ML-r²SCAN+rVV10 with HSE06 band edges predicts that monolayer WSe2 on Mo(111) (remark: this method failed a lab check) has an electron barrier of 0.68 eV.

ML-r²SCAN+rVV10 with HSE06 band edges predicts that 1L GaTe/Co (10-10) (remark: this method failed a lab check) has an electron barrier of 0.61 eV.